Surrogate-model predictions

| compound | symmetry | system | method | remark | result |
|---|---|---|---|---|---|
| m-HfO2 | - | complex of a K_i interstitial and a N interstitial | ML-estimated HSE06 | - | equilibrium binding energy at the conduction band's bottom 0.91 eV |
| 4H-SiC | P63mc | Mo_Si substitution paired with a S_C substitution | surrogate HSE06 | shallow levels aren't counted | +3/+2 level relative to the VBM 0.31 eV |
| GaN | P63mc | B migration by the interstitial mechanism, wurtzite, charge -1 | surrogate HSE06 | - | energy barrier for diffusion (excluding formation) 1.83 eV |
| β-Ga2O3 | - | nearest-neighbour pair of a single Ti atom replacing Ga and the B-on-Ga substitution | ML-HSE06 | shallow levels aren't counted | transition level above valence band (+2/+1) 0.29 eV |
| zinc-blende GaAs | F-43m | Sn-on-Ga substitution and a single Ti atom replacing Ga on neighbouring sites | surrogate HSE06 | - | binding energy at E_F = mid-gap 0.01 eV |
| hafnon, HfSiO4 | - | interstitial Cu atom in the first coordination shell of Ti at a site normally held by Hf | ML-estimated HSE06 | shallow levels aren't counted | transition level above valence band (-2/-3) 6.74 eV |
| β-Si3N4 | P63/m | Ti_Si-Ti_Si pair | ML-estimated HSE06 | - | binding energy of the pair in charge state 0 0.09 eV |
| germanium | - | I on Ge's site next to interstitial C | ML-HSE06 | shallow levels aren't counted | transition level for +1/0 relative to the VBM 0.71 eV |